Surrogate-model predictions for known or invented materials (not simulated directly):

ML-r2SCAN gives amorphous Te45Zr40S15 (remark: a learned potential made the glass) a zero-frequency dielectric constant of 21.7.
ML-r2SCAN gives amorphous La2O3-Al2O3-B2O3 (molar ratio 61:34:5) (remark: a learned potential made the glass) a zero-frequency dielectric constant of 19.2.
ML-r2SCAN gives amorphous Se58Ge30Ga12 (remark: a learned potential made the glass) a zero-frequency dielectric constant of 14.4.
ML-r2SCAN predicts that amorphous Hf0.85Si0.1Mg0.05O0.76N0.79 (remark: a learned potential made the glass) has a zero-frequency dielectric constant of 22.6.
ML-r2SCAN gives amorphous Sb26S9Te65 (remark: a learned potential made the glass) a zero-frequency dielectric constant of 41.7.
ML-r2SCAN predicts that amorphous TiO2-SrO-Nb2O5-ZrO2 (molar ratio 57.9:26.3:5.3:10.5) (remark: a learned potential made the glass) has a zero-frequency dielectric constant of 22.1.
ML-r2SCAN gives amorphous Hf55Zr23Si22 oxynitride with 49% N (remark: a learned potential made the glass) a zero-frequency dielectric constant of 21.4.
ML-r2SCAN predicts that amorphous Si0.93Ta0.07O0.85N0.79 (remark: a learned potential made the glass) has a zero-frequency dielectric constant of 6.88.
ML-r2SCAN gives amorphous In46Zn21Sn21W12 oxide (remark: a learned potential made the glass) a zero-frequency dielectric constant of 16.2.
ML-r2SCAN gives amorphous HfO2-Y2O3 (molar ratio 90.1:9.9) (remark: a learned potential made the glass) a zero-frequency dielectric constant of 19.2.
ML-r2SCAN predicts that amorphous Mn68La32 oxynitride with 35% N (remark: a learned potential made the glass) has a zero-frequency dielectric constant of 17.6.
ML-r2SCAN gives amorphous Ga2O3-SiO2 (molar ratio 72.4:27.6) (remark: a learned potential made the glass) a zero-frequency dielectric constant of 9.8.